Estimates, from a fitted model

ML-estimated volume per atom V₀ [Å³]
InNaP2S7 [C2]: 23.4
CaMg(PO4)Cl: 13.71
K2Na2Nd4Nb2Se13: 27.6
Li4Zr2Ge3O12 [R-3c]: 11.73
KGe8Pd7: 17.11
La5Ga20GeC2: 19.50
Ca2Sn5Ni3: 20.8
TbSe0.04S0.96F: 16.65